These calculated values have been blurred a little, so none is exact

A nearest-neighbor pair of Si on the Hf site and La on the Hf site in polar orthorhombic HfO2 was studied in approximate HSE06 (remark: the host may rearrange around La_Hf–Si_Hf(+2); the host may rearrange around La_Hf(+2)), where its binding energy when E_F lies at the host's own trapped hole's level equals 0.3 eV. Within approximate HSE06, Cd on Ga's site next to Fe on Ga's site in wurtzite GaN (space group P63mc) is found to have a binding energy (positive if they attract) (Fermi level at mid-gap) of 0.3 eV. Within approximate HSE06, Ga substituting for Zn next to interstitial H in wurtzite ZnO is found to have an energy released by the reaction Ga_Zn(+1) + H_i(+1) → Ga_Zn–H_i(+2) of -0.2 eV. Within approximate HSE06, Ge at a site normally held by Si immediately neighbouring an extra Cl atom between lattice sites in diamond cubic Si (space group Fd-3m) is found to have a binding energy (positive if they attract) (Fermi level at mid-gap) of -0.08 eV. Within approximate HSE06, a vacant O site beside Ca at a La site in rhombohedral LaAlO3 (space group R-3c) is found to have a binding energy for Ca_La(-1) + v_O(0) → Ca_La–v_O(-1) of 0.03 eV. Within approximate HSE06, the N_O-N_O pair in hafnon (HfSiO4) is found to have a charge transition level (+1/0) below the conduction band minimum of 5.13 eV. Be on the In site paired with a In vacancy with charge -4 in In2O3 (space group Ia-3) (bixbyite) was studied in approximate r2SCAN (remark: The guest and the vacancy have formal charges of one sign, so they may repel, and be kept together only by the definition), where its diffusion barrier (in all three dimensions) equals 1.84 eV. Cl substituting for O directly beside the N_O substitutional defect in α-Al2O3 (space group R-3c) was studied in approximate HSE06, where its binding energy associated with Cl_O(+1) + N_O(-1) → Cl_O–N_O(0) equals 0.6 eV.